Formula; Space group; Theory; Result
P13H13NaN4O3Se; P-1; ML-r²SCAN+rVV10; hole mass 7.4 mₑ
La2GaPd4Al3; P-4m2; ML-r²SCAN; enthalpy of formation -0.88 eV/atom
Li7PaO6; P1; ML-r²SCAN; G 48.5 GPa
ordered MgTe0.5S0.5; Cm; ML-r²SCAN+rVV10; bulk modulus B0 46.1 GPa